# Surrogate-model predictions for real and hypothetical materials

We ran ML-r2SCAN+rVV10 on rhombohedral ZnTiO3(10-14) on trirutile Bi2MgO6(110) (remark: this method failed a lab check) and found that its ideal work of separation (W_sep) is 1.53 J m⁻².

When L12 NbIr3(110) on tetragonal BaWO4(001) is calculated with ML-r2SCAN+rVV10 (remark: this method failed a lab check), the ideal work of separation (W_sep) is 1.57 J m⁻².

We ran ML-r2SCAN+rVV10 on Fd-3m TiW(100) [bcc (100)] on Fd-3m Ge(100), fit 4 (remark: this method failed a lab check) and found that its ideal work of separation (W_sep) is 3.47 J m⁻².

We ran ML-r2SCAN+rVV10 on monoclinic Sr2Ru3O10(10-1) on cubic MgAg(110) (remark: this method failed a lab check) and found that its ideal work of separation (W_sep) is 3.54 J m⁻².

When C2/m NbSb2(10-1) on P63/mmc MoS2(0001) is calculated with ML-r2SCAN+rVV10 (remark: this method failed a lab check), the ideal work of separation (W_sep) is 0.28 J m⁻².

When cubic TaC(100) on cubic Li3Sb(100) is calculated with ML-r2SCAN+rVV10 (remark: this method failed a lab check), the ideal work of separation (W_sep) is 1.11 J m⁻².

We ran ML-r2SCAN+rVV10 on B1 KI(110) on cubic InSb(110) (remark: this method failed a lab check) and found that its ideal work of separation (W_sep) is 0.35 J m⁻².

When thortveitite-type Lu2Si2O7(010) on γ′-Cu3Al(001) is calculated with ML-r2SCAN+rVV10 (remark: this method failed a lab check), the ideal work of separation (W_sep) is 1.40 J m⁻².

When P63/mmc AgCoO2(10-10) on Fd-3m Ge(111) is calculated with ML-r2SCAN+rVV10 (remark: this method failed a lab check), the ideal work of separation (W_sep) is 1.47 J m⁻².

We ran ML-r2SCAN+rVV10 on α-Pt2Si(100) on hexagonal WSe2(0001) (remark: this method failed a lab check) and found that its ideal work of separation (W_sep) is 0.64 J m⁻².

When Fm-3m Pt(111) on F-43m AlP(111)A is calculated with ML-r2SCAN+rVV10 (remark: this method failed a lab check), the ideal work of separation (W_sep) is 3.29 J m⁻².

We ran ML-r2SCAN+rVV10 on tetragonal LaCuOS(001) on monoclinic As2Se3(010) (remark: this method failed a lab check) and found that its ideal work of separation (W_sep) is 0.76 J m⁻².